Neural-network predictions for possibly hypothetical materials

ML-r2SCAN gives amorphous Al58Sb36Sc6 oxynitride with 8% N (remark: a learned potential made the glass) a predicted gap with tail states of 2.83 eV.

ML-HSE06 gives amorphous Al43Ta29La16Si12 oxide (remark: a learned potential made the glass) a predicted gap with tail states of 5.20 eV.

ML-r²SCAN+D3 gives amorphous Ge22Se70S8 (remark: a learned potential made the glass) a predicted gap without tail states of 1.83 eV.

ML-r²SCAN+D3 gives amorphous As22Ga67Se11 (remark: a learned potential made the glass) a predicted gap without tail states of 1.60 eV.

ML-HSE06 gives amorphous Si68Y24Al8 oxynitride with 13% N (remark: a learned potential made the glass) a predicted gap with tail states of 4.96 eV.

ML-r2SCAN gives amorphous Al<sub>20.6</sub>Si<sub>13.6</sub>La<sub>7</sub>O<sub>38.8</sub>N<sub>20</sub> (remark: a learned potential made the glass) a predicted gap with tail states of 3.12 eV.

ML-r2SCAN gives amorphous Si<sub>33.3</sub>Y<sub>5</sub>O<sub>37</sub>N<sub>24.7</sub> (remark: a learned potential made the glass) a predicted gap with tail states of 3.50 eV.

ML-HSE06 predicts that amorphous GaSbS (atomic ratio Ga:Sb:S = 21:7:72) (remark: a learned potential made the glass) has a predicted gap without tail states of 2.08 eV.